Machine-learning estimates, not calculations

ML-predicted HSE06 predicts that Li on Hf's site next to interstitial Li in m-HfO2 has an energy lowering upon pairing, Li_Hf(0) + Li_i(+1) → Li_Hf–Li_i(+1) of 0.87 eV.